The ML-estimated phononic thermal conductivity of Nd0.85Fe4Sb9.6P2.4 is 0.82 W/(m K).